Learned estimates of DFT results for real and hypothetical materials (not calculations)

When Sc$_2$NSeF [C2/m, #12] (for T = 300 K) is calculated with ML-DFT (r2SCAN), the κ$_L$ along c is 5.7 W/(m·K).